Estimates for ideal, clean interfaces

- PdCoO2(01-15) grown on ScAlN2(100) [wurtzite (11-20)]: ML-estimated r²SCAN+rVV10 (remark: this method failed a lab check: work of separation) W_sep 2.21 J/m²
- Re(10-10) grown on Ge(111): ML-estimated r²SCAN+rVV10 (remark: this method failed a lab check: work of separation) W_sep 3.12 J/m²